A fitted model's guesses for possibly hypothetical materials:

We ran ML-r2SCAN on a learned potential's paths on Sc interstitial migration in NaAg<sub>3</sub>Sc<sub>4</sub>S<sub>8</sub> (R-3m, rhombohedral) (ion charge: 1, path: the easiest) and found that its migration energy is 1.40 eV.

We ran ML-r2SCAN+rVV10 with HSE06 band edges on the BaTi<sub>2</sub>O<sub>5</sub>(10-1)/tetragonal BaTiO<sub>3</sub>(110) heterojunction and found that its barrier height for holes going from the film to the substrate is 0.11 eV.

When a Sc<sub>3</sub>Np(BO<sub>3</sub>)<sub>4</sub>(001) slab (P-1, triclinic) is calculated with ML-r²SCAN, the E<sub>vac</sub> − E<sub>VBM</sub> is 3.78 eV.

When the point defect P<sub>N</sub> in Ca<sub>3</sub>BiN (Pm-3m, cubic) is calculated with ML-HSE (remark: further charges may be stable), the (+1/0) CTL above the VBM is 0.01 eV.

We ran an ML model of the study of a defect (r2SCAN, against HSE06's band edges) on the point defect Li<sub>i</sub> in MnSiO<sub>3</sub> (R-3, rhombohedral) (remark: further charges may be stable) and found that its defect formation energy at mid-gap under the most favorable growth conditions is 2.09 eV.

When Sr16CaZn7P16 (P1) is calculated with ML-HSEsol, the heat of formation is -1.08 eV/atom.

When Nd<sub>12</sub>Mg<sub>2</sub>Sb<sub>25</sub> (Pnnm, orthorhombic) is calculated with ML-r2SCAN, quasi-harmonic to first order, the α<sub>V</sub>/3 at room temperature (r2SCAN) is 13.1 10⁻⁶/K.

When bilayer As2O3 is calculated with ML-r2SCAN+rVV10 (remark: this method failed a lab check), the energy per unit area required to separate the layers is 0.285 J/m².

When the (100) surface of HfGa3BN3 (Pm-3m) is calculated with an ML model of the study of adsorption in HSE06 (starting from r2SCAN+rVV10's structures), the HSE06 adsorption energy of O is -0.46 eV.

When the LaScO<sub>3</sub>/LaAl<sub>x</sub>Lu<sub>1−x</sub>O<sub>3</sub> (x = 0.25) heterojunction on a (001) Ba<sub>0.5</sub>Sr<sub>0.5</sub>Hf<sub>0.25</sub>Sn<sub>0.75</sub>O<sub>3</sub> substrate is calculated with an ML model of a dielectric-dependent hybrid + spin-orbit coupling (remark: this method failed a lab check), the barrier height for electrons going from the first layer to the second layer is 0.66 eV.

We ran ML-r²SCAN on a NiPdCu(100) slab (Pnma, orthorhombic) and found that its work function Φ is 4.71 eV.

When a ScRh<sub>3</sub>Zn<sub>2</sub>(0001) slab (P-3m1, trigonal) is calculated with ML-r²SCAN, the work function Φ is 4.60 eV.